Machine-learning estimates, not calculations

| Formula | Space group | System | Functional | Remark | Transition level above valence band (-3/-4) [eV] |
|---|---|---|---|---|---|
| polar orthorhombic HfO2 | Pca21 | Ca on the Hf sublattice and one Ti atom in place of a host Hf atom on neighbouring sites | ML-HSE06 | shallow levels aren't counted | 5.57 |